Q: What does ML-r²SCAN with HSE06 band edges give for Cd vacancy in K2Cd3GeAs4 (Ibam) (remark: further charges may be stable)?
A: The acceptor ionization energy (0/-) is 0.1 eV.